Surrogate-model predictions

{"formula": "silica(101) (P4₁2₁2)/sodium phosphide (101̄0)", "xc": "surrogate r2SCAN+rVV10", "work of separation [J/m²]": 2.5}